Properties predicted by machine learning for known or invented materials (not first-principles results)

ML-HSE06 gives the (110) surface plane of Be9BO9N (space group Cm) (from the bulk band edges) an IP of 7.55 eV.

ML-r2SCAN+U predicts that the (114) surface plane of Mg2Fe3Mo4O16 (space group I-4m2) (from the bulk band edges) has an IP of 5.50 eV.

ML-HSE06 predicts that the (211) surface plane of NaYZrO4 (space group Pbcm) (from the bulk band edges) has an IP of 6.75 eV.

ML-HSE06 gives the (114) surface plane of ZnSn3P2Te2 (space group P-4m2) (from the bulk band edges) an IP of 4.86 eV.

ML-HSE06 gives the (100) surface plane of barium hexahydroxocuprate(II) (space group P21/c) (from the bulk band edges) an IP of 5.43 eV.

ML-r²SCAN gives the (021) surface of Mg4Ti5GeO16 (space group Cm) (from the bulk band edges) an IP of 7.55 eV.

ML-r²SCAN gives the (110) surface plane of cesium hexafluorosilicate (space group Fm-3m) (from the bulk band edges) an IP of 8.77 eV.

ML-r2SCAN+rVV10 gives the (100) surface of SrMg2Sb2Te6As4 (space group P-1) (from the bulk band edges) an IP of 4.97 eV.

ML-r²SCAN gives the (110) surface plane of Mg2VN3 (space group Cmc21) (from the bulk band edges) an IP of 4.89 eV.

ML-r2SCAN+rVV10 predicts that the (001) surface plane of Tl6BiI10 (space group P-1) (from the bulk band edges) has an IP of 5.96 eV.

ML-HSE06 predicts that the (02-21) surface of SrCa2In2Ga4N8 (space group R3) (from the bulk band edges) has an IP of 4.40 eV.

ML-HSE06 gives the (210) surface plane of KCuAsO4 (space group I-4) (from the bulk band edges) an IP of 7.69 eV.